Neural-network predictions for possibly hypothetical materials (not calculations).

Formula & Symmetry & Method & Result \\
\hline
PdRu2Sc3 & P4/mmm, tetragonal & ML-r2SCAN & G-modulus 60 GPa \\
Nb24NiS49 & Cm, monoclinic & ML-r2SCAN & E_form -1.2 eV per atom \\